{"formula": "Ga2Ag7B2PS12", "sg": "P2/c, no. 13", "case": "(010) surface plane", "xc": "ML-r2SCAN+rVV10", "ionization energy [eV]": 5.6}